Machine-learning estimates, not calculations

[ML-estimated r2SCAN+rVV10] MgH2(100) [P42/mnm]/AgBr(100) [Fm-3m]: work of separation (WoS) = 0.43 J m-2